Machine-learned estimates follow: all values approximate what the named method would give, and none is a calculation or measurement. Some random noise has been added.

The pairing energy (isolated neutral defects minus neutral pair, positive if bound) that ML-predicted HSE06 assigns to SiGe, ordered as zinc blende (the real alloy is random) containing the Br_Si substitutional defect and the Zn-on-Ge substitution as nearest neighbours is 2.5 eV.
[ML-predicted HSE06] The pairing energy (isolated neutral defects minus neutral pair, positive if bound) for the centre in α-Al2O3 resulting from the capture of the Cu interstitial by a single Al vacancy is about 10.38 eV.
The table lists the ML-predicted HSE06 neutral-pair binding energy (positive when the pair is more stable than its separate neutral parts) for the 1NN complex of N substituting for Te with Sb at a site normally held by Te in ZnTe as about 0.74 eV.
The short answer is that the ML-predicted r2SCAN work of adhesion (energy per area to part the interface into relaxed surfaces, leaving the impurity where the energy is lower) for Mo(110) bonded to ZrN(110) (rock salt structure) with B at 0.50 monolayer coverage in between (remark: not checked against measurements) is about 3.8 J/m2.
Question: For the defect in silicon made by adding the Pd interstitial to a dopant-vacancy complex of composition Mg2V, what is the interstitial trapping energy (energy before capture minus energy after, neutral charge states throughout) in ML-predicted HSE06? Answer: 2.1 eV.
Next is the O_i defect trapped by the vacancy-centred As3V cluster in silicon, where ML-predicted HSE06 puts the incremental binding energy (separate cluster and interstitial minus the combined complex, all neutral) at 1.24 eV.
If ML-predicted r2SCAN is used for interstitial Mo at the interface of YSi (CrB type) on SiGe(110) (remark: an idealized interface), the resulting interfacial dopant segregation energy is -1.8 eV.
In the ML-predicted HSE06 description of Ge containing the Pt_i defect and a single Pd interstitial as nearest neighbours, the neutral-state binding energy is about 0.90 eV.
The ML-predicted r2SCAN prediction for the interface segregation energy of Mg on a host lattice site at the plane of contact between TaNi2Ga and Si(110) (remark: an idealized interface) is -2.9 eV.
Property: binding energy (separated minus paired, all defects neutral); system: a single C atom replacing Ge and substitutional C on neighbouring sites in germanium; ML-predicted HSE06 value: about -0.8 eV.
The work of separation (relaxed separated slabs minus the joined interface, per unit area, with the impurity on its preferred side) obtained with ML-predicted r2SCAN for a film of Bi(0001) on W-ended CuAl2-type W2B(001) with 1.3e15 F atoms per square centimetre at the interface (remark: not checked against measurements) is 0.1 J/m².
For the association energy (energy released on pairing, with all species neutral) for Ge on the In sublattice in the first coordination shell of P on the O sublattice in crystalline InGaZnO4, with Ga and Zn ordered in rows, the ML-predicted HSE06 value is 1.8 eV.
When a pair of adjacent defects in Si comprising a single N interstitial and substitutional N on the Si site is treated with ML-predicted HSE06, the neutral-pair binding energy (positive when the pair is more stable than its separate neutral parts) is 1.8 eV.
